Machine-learning estimates, not calculations

compound & theory & remark & separation work [J/m2] \\
\hline
cubic TiW (110) [bcc (110)] grown on cubic MgPd (110) & estimated r2SCAN+rVV10 & - & 3.67 \\
I4/mmm MoSi2(110) on Pm-3n Nb3Sn(100) & estimated r2SCAN+rVV10 & - & 3.49 \\
TiSi$_{2}$ (010) [Cmcm] grown on orthorhombic TiSi (110) & estimated r2SCAN+rVV10 & - & 2.95 \\
tetragonal Ti$_{5}$Te$_{4}$ (100) grown on tetragonal Co$_{2}$B (110) & estimated r2SCAN+rVV10 & - & 2.49 \\
cubic RuTe$_{2}$ (110) grown on cubic CdF$_{2}$ (110) & estimated r2SCAN+rVV10 & - & 0.72 \\
rhombohedral RbSmO$_{2}$ (10$\bar{1}$1) grown on monoclinic LaVO$_{4}$ (010) & estimated r2SCAN+rVV10 & - & 1 \\
C2/m CoGe(001) on Pa-3 RuS2(100) & estimated r2SCAN+rVV10 & this method failed a lab check: work of separation & 2.2 \\
trigonal Ta$_{2}$N (10$\bar{1}$0) grown on monoclinic BiVO$_{4}$ (010) & estimated r2SCAN+rVV10 & this method failed a lab check: work of separation & 2.9 \\
hexagonal Ta$_{4}$AlC$_{3}$ (0001) grown on tetragonal Cu$_{2}$CdGeTe$_{4}$ (103) & estimated r2SCAN+rVV10 & this method failed a lab check: work of separation & 2.83 \\
trigonal BaSb$_{2}$O$_{6}$ (10$\bar{1}$2) grown on trigonal SrSb$_{2}$O$_{6}$ (10$\bar{1}$2) & estimated r2SCAN+rVV10 & - & 2.78 \\
P63/mmc Cd(0001) on I41/amd BaCu2O2(100) & estimated r2SCAN+rVV10 & this method failed a lab check: work of separation & 0.92 \\
P6/mmm YCu5(0001) on R-3 Y6WO12(10-11) & estimated r2SCAN+rVV10 & this method failed a lab check: work of separation & 2.13 \\
C2/m CuNbO3(110) on I4/mmm SnF4(001) & estimated r2SCAN+rVV10 & - & 0.45 \\
Fm-3m NdTe(100) on Pnma ThSe2(001) & estimated r2SCAN+rVV10 & this method failed a lab check: work of separation & 0.86 \\
P6/mmm TaB2(10-11) on P42/mnm V8N(110) & estimated r2SCAN+rVV10 & - & 4.61 \\
Pm-3m NdCd(110) on Pmmn Ag3Sn(100) & estimated r2SCAN+rVV10 & - & 1.88 \\
tetragonal Ni$_{3}$P (110) grown on hexagonal Tc (10$\bar{1}$1) & estimated r2SCAN+rVV10 & - & 4.05 \\
Fm-3m Ni(100) on P6/mmm HfB2(11-20) & estimated r2SCAN+rVV10 & - & 4.34 \\
P-6m2 NbN(10-10) on Pnma SrZnO2(101) & estimated r2SCAN+rVV10 & this method failed a lab check: work of separation & 1.26 \\
tetragonal Sn (100) grown on tetragonal V$_{3}$S (110) & estimated r2SCAN+rVV10 & - & 1.93 \\
Fm-3m CoSi2(110) on P21/c LaTaO4(001) & estimated r2SCAN+rVV10 & this method failed a lab check: work of separation & 0.87 \\
cubic Au (100) grown on cubic TiRe (110) & estimated r2SCAN+rVV10 & - & 4.09 \\
tetragonal AgInS$_{2}$ (110) grown on cubic Ag$_{2}$O (110) & estimated r2SCAN+rVV10 & - & 1.24 \\
tetragonal Sr$_{4}$As$_{2}$O (001) grown on orthorhombic Pb$_{3}$O$_{4}$ (100) & estimated r2SCAN+rVV10 & - & 1.15 \\
trigonal Ti$_{2}$O (01$\bar{1}$1) grown on cubic ScPt$_{3}$ (100) & estimated r2SCAN+rVV10 & - & 4.41 \\
Fm-3m VH2(111) on Cmce Ga(100) & estimated r2SCAN+rVV10 & - & 1.4 \\
TiSi$_{2}$ (010) [Cmcm] grown on tetragonal Ca$_{4}$P$_{2}$O (001) & estimated r2SCAN+rVV10 & this method failed a lab check: work of separation & 1.17 \\
hexagonal Ta$_{2}$GaC (0001) grown on rhombohedral RhF$_{3}$ (0001) & estimated r2SCAN+rVV10 & this method failed a lab check: work of separation & 5.04 \\
Pm-3m SrMg(100) on Pm-3m NdHg(100) & estimated r2SCAN+rVV10 & - & 1.75 \\
cubic LiTl (100) grown on hexagonal Ta$_{3}$AlC$_{2}$ (0001) & estimated r2SCAN+rVV10 & - & 2.41 \\
cubic YP (100) grown on hexagonal SrAg$_{5}$ (0001) & estimated r2SCAN+rVV10 & - & 1.29 \\
orthorhombic ZnSb (100) grown on cubic LiF (100) & estimated r2SCAN+rVV10 & - & 0.13 \\